1. InGa2BO6 in P-4, no. 81, at a temperature of 300 K: ML-r2SCAN+U κ-weighted median phonon relaxation time 15.3 ps
2. BaBeCr2O8 in R-3, no. 148: ML-DFT (r2SCAN) valence-band density-of-states effective mass 10.3 m0
3. InSb8Rh3O24 in P-3m1: ML-DFT (r2SCAN) resistivity × MFP along the best axis 63.6 ×10⁻¹⁶ Ω m²
4. Sm2Te5O13 in P-1, no. 2: ML-r2SCAN+rVV10 shifted to the HSE06 gap Abbe no. 25.0